Machine-learning estimates for real and hypothetical materials (not first-principles results)

Q: What does ML-r2SCAN with HSE06 band edges give for the AlN(10-10)/Pt3Si interface (remark: this method failed a lab check)?
A: The Schottky barrier Φ_n is 2.77 eV.